{"formula": "La6Si5Bi5Se4", "sg": "R-3m", "xc": "ML-r2SCAN+rVV10", "plasma frequency [eV]": 2.53}
{"formula": "Tb2Ce6Tl10RhAu", "sg": "P2_1/m", "xc": "ML-r²SCAN", "bulk modulus [GPa]": 57}
{"formula": "NbV2Ni6P9", "sg": "Pnma", "xc": "ML-r²SCAN", "plasma energy in r2SCAN [eV]": 2.36}
{"formula": "a-Sb15Te52S33", "xc": "ML-r2SCAN with HSE06's shift", "remark": "a learned potential made the glass; this method failed a lab check", "predicted Tauc gap [eV]": 0.68}
{"formula": "CdS0.375Se0.5625Te0.0625/CdSe heterojunction (substrate: GaSb(110))", "xc": "ML-HSE06 + spin-orbit coupling", "remark": "this method failed a lab check", "hole barrier from the first layer into the second [eV]": -0.01}
{"formula": "BaSnP2", "sg": "I4/mcm", "xc": "ML-r²SCAN", "formation energy [eV per atom]": -0.70}
{"formula": "YCoC2", "sg": "Amm2", "xc": "ML-r²SCAN", "resistivity at 300 K [μΩ cm]": 57}
{"formula": "Zr13Rh4Pt15N6", "sg": "Pm-3m", "case": "(110) face", "xc": "ML-PBEsol", "surface energy [J/m²]": 2.28}